These calculated values have been blurred a little, so none is exact

{"compound": "germanium (Ge)", "system": "N–O defect pair (N_{Ge}–Oᵢ)", "method": "approximate HSE06 hybrid DFT", "acceptor ionization energy (0/-1) [eV]": 0.59}